# Approximate values from a learned model (not first-principles results)

With ML-DFT (r2SCAN), we obtain for Na2Sn(BO3)2 (space group R-3) a G-modulus of 44.7 GPa.